Q: What does ML-r2SCAN meta-GGA give for Ni8Mn7TaAs8 (space group P4/nmm)?
A: The ωp is 2.1 eV.

Q: What does ML-r2SCAN meta-GGA give for AlGaSr3Si2 (space group Imm2)?
A: The ωp is 2.4 eV.

Task: estimate the ML-r²SCAN+U result for Pu6RbFr2F24 (space group P-3m1).
Answer: ωp 0.3 eV

Q: What does ML-r2SCAN meta-GGA give for AgSe (space group Fm-3m)?
A: The ωp is 6.7 eV.

Q: What does ML-r2SCAN meta-GGA give for NbLaSrTeSe2 (space group P4/mmm)?
A: The unscreened plasma frequency ωp from the r²SCAN functional is 2.8 eV.

Q: What does ML-r2SCAN meta-GGA give for CuAu2Ca5 (space group P63mc)?
A: The ωp is 2.6 eV.

Q: What does ML-r2SCAN meta-GGA give for Bi7VTi7Zr2 (space group I4/mcm)?
A: The ωp is 1.8 eV.

Q: What does ML-r2SCAN meta-GGA give for HfY8N6 (space group R-3)?
A: The unscreened plasma frequency ωp from the r²SCAN functional is 2.8 eV.